LaYO₃/BaTiO₃, coherently strained to (001)-oriented BiIn₀.₅Y₀.₅O₃ / an ML model of a dielectric-dependent hybrid + spin-orbit coupling (remark: this method failed a lab check) / CBM of BaTiO₃ relative to LaYO₃ -3.51 eV
TaPdPtCu in I-4m2 / ML-r2SCAN / predicted electronic band gap 0.00 eV
amorphous Zn73Ni27 oxide / ML-r2SCAN (remark: a learned potential made the glass) / static k value 12.6
monolayer PtS2 on Ti2CCl2 / ML-r2SCAN+rVV10 / unrelaxed work of adhesion 0.24 J/m²
yttrium chromate(VI) (Y₂Cr₃O₁₂) in Fddd / ML-r2SCAN (remark: without LO-TO splitting) / highest phonon wavenumber at q = 0 (without LO–TO splitting) 1024 cm⁻¹
Au₅Sn–CdZnTe₂ (001) interface / ML-r2SCAN / interfacial energy γ 0.32 J/m²
CCu₄ in I4/m, (101)-oriented surface / ML-r2SCAN / vacuum work function 4.44 eV
In0.75Al0.25As/Ga0.9375Al0.0625As0.75P0.25 on Si0.5625Ge0.4375(001) / ML-HSE06 + spin-orbit coupling (remark: this method failed a lab check) / VBM of In₀.₇₅Al₀.₂₅As relative to Ga₀.₉₃₇₅Al₀.₀₆₂₅As₀.₇₅P₀.₂₅ 0.31 eV
Sn₄As₂Se in Cmcm, V_Se⁰ defect, μ_Se at the Se-rich limit / ML-r2SCAN+rVV10 / E_f 2.15 eV
ThFeSi₃ in I4mm / ML-r2SCAN+rVV10 / shear elastic modulus 84 GPa
Al2Zn3Cd3Sb6 in P-4m2 / ML-r2SCAN+rVV10 / plasma frequency 1.15 eV
Al0.6875Ga0.3125As/GaAs on GaP(110) / ML-HSE06 + spin-orbit coupling (remark: this method failed a lab check) / VBM of Al₀.₆₈₇₅Ga₀.₃₁₂₅As relative to GaAs -0.40 eV
LiZn (111) (Fd-3m)/Sr₃BiN (100) (Pm-3m) interface / ML-r2SCAN+rVV10 (remark: this method failed a lab check) / separation work 1.20 J/m²
C₁₂H₁₃N₃O₄S in P-1 / ML-r2SCAN+rVV10 / predicted electronic band gap 2.39 eV
Ni₄HgSb₁₂ in Im-3 / ML-GW (G₀W₀@HSE06) / predicted electronic band gap 0.38 eV
ScZr2N3 in P4/nmm, (001) surface / ML-RPBE / adsorption energy of OH calculated with the RPBE functional -1.18 eV
gadolinium oxyselenide (Gd₂O₂Se) in P-3m1, (01-11)-oriented surface / ML-r2SCAN+rVV10 / E_vac − E_VBM 4.94 eV
Mg₂ReGeO₆ in C222₁ / ML-r2SCAN / hole effective mass 4.7 m₀
Pd₃ZnMg₂ in P-3m1 / ML-r2SCAN / E_form -0.70 eV per atom
Sr₂Sc₂Se₅ in C2/c, V_Se defect / ML-DD-RSH-CAM (remark: further charges may be stable) / transition level ε(0/-) measured from the VBM 2.67 eV
VSe₄ in P4/mcc / ML-r2SCAN / bulk elastic modulus 43.7 GPa
SiAgSb2 in P-3m1 / ML-r2SCAN / plasma frequency 5.66 eV
Cu2CdGeTe2Se2 in C2, Cu vacancy / ML-r2SCAN+rVV10 with HSE06 band edges (remark: further charges may be stable) / transition level ε(0/-) measured from the VBM 0.03 eV
RuO₂ (110)/single-layer SnO contact / ML-r2SCAN+rVV10 with HSE06 band edges (remark: this method failed a lab check) / n-type barrier height 2.32 eV
MgZn₂P₂ in P-4m2, for T = 300 K / ML-r2SCAN / lattice thermal conductivity κ_l in the absence of isotopic disorder 2.72 W m⁻¹ K⁻¹
TaSi₂ (0001) (C40 type)/CuAu (101) interface / ML-r2SCAN+rVV10 (remark: this method failed a lab check) / ideal work of separation (W_sep) 3.04 J/m²
CsNB₂O₆ in Pmn2₁, Ba_Cs defect, under the most favorable growth conditions for the defect / ML-r2SCAN with HSE06 band edges (remark: further charges may be stable) / formation energy with the Fermi level at midgap 0.82 eV
LiBiGeS₄ in P4/nnc, (100)-oriented surface / ML-r2SCAN+rVV10 / surface energy σ 0.30 J/m²
zirconium chloronitride (ZrNCl) in P4/nmm / ML-r2SCAN / ion-clamped dielectric constant (r²SCAN) 5.59
Mg5Cd15Te16S4 in R3m, (11-20) surface / ML-r2SCAN+rVV10 / E_vac − E_VBM 5.67 eV
BrGa₆ in P4/nbm / ML-r2SCAN / plasma frequency 4.91 eV
BN (110) (F-43m)/NaMgF₃ (010) (Pnma) / ML-r2SCAN+rVV10 with HSE06 band edges / VBM of BN relative to NaMgF₃ 3.61 eV